Output of a DFT surrogate

When Sr3Fe on amorphous SiO2 is calculated with ML-DFT (r2SCAN) (remark: a learned potential made the glass), the unrelaxed work of separation is 2.81 J/m².
When Tm$_4$Y$_3$P$_3$S$_6$ (space group P31m) is calculated with ML-DFT (r2SCAN), the mean lattice thermal conductivity with one isotope of each element at 300 K by the Boltzmann equation in r2SCAN is 5.5 W/(m K).
When a stack with a mixed oxide of germanium (75%) and gallium (25%) between amorphous SiO$_2$ and amorphous HfO$_2$ is calculated with ML-DFT (r2SCAN) (remark: a learned potential made the glass; this method failed a lab check; the HfO2 is largely crystalline), the threshold shift is -0.006 V.
When a neutral Sn vacancy defect in MnZn$_3$CoSn$_6$ (space group P$\bar{4}$2m) (Sn-rich chemical potentials) is calculated with ML-DFT (r2SCAN), the formation energy is 0.82 eV.
We ran ML-DFT (r2SCAN) on Ac$_4$N$_2$Se$_2$S (space group C2/m) and found that its static dielectric constant is 19.9.
When the (013) facet of Sr$_{11}$P$_2$PbO$_9$ (space group P$\bar{1}$) is calculated with ML-DFT (r2SCAN), the surface energy is 0.60 J/m2.
When MgV$_2$O$_2$F$_8$ (space group C2/m) is calculated with ML-hybrid DFT (HSE06), the estimated band gap is 5.40 eV.
We ran ML-r²SCAN+U on MgNi2WO6 (space group R3) and found that its hole mass is 5.6 m_e.
When Y$_3$In$_2$Ni$_2$O$_8$ (space group Imm2) is calculated with ML-DFT (r2SCAN), the bulk modulus is 130 GPa.
When CaAl$_4$Sn$_2$ (space group P4$_2$/mnm) is calculated with ML-DFT (r2SCAN), the plasma frequency is 4.83 eV.
We ran ML-DD-RSH-CAM on a S vacancy defect in Ge$_2$Si$_2$OS$_7$ (space group R3) (remark: further charges may be stable) and found that its transition level above valence band (+1/0) is 1.30 eV.
When the (201) facet of Ta$_3$C$_2$ (space group P4/mbm) is calculated with ML-RPBE, the adsorption energy of O by RPBE is -2.08 eV.
We ran ML-r²SCAN+rVV10 on AlSnAsO4 (space group Pbam) and found that its bulk modulus is 80 GPa.
We ran ML-hybrid DFT (HSE06) on the (110) facet of Rb$_3$Ni$_2$Cl$_7$ (space group Ccce) (from the bulk band edges) and found that its ionization energy is 7.26 eV.
We ran ML-r²SCAN+rVV10 on amorphous La$_{0.52}$Ta$_{0.48}$O$_{1.98}$ (remark: a learned potential made the glass) and found that its formation energy is -3.47 eV/atom.
When Sb$_2$SeS$_2$ (space group R3m) is calculated with ML-r²SCAN and r²SCAN+rVV10, the electronic permittivity is 18.2.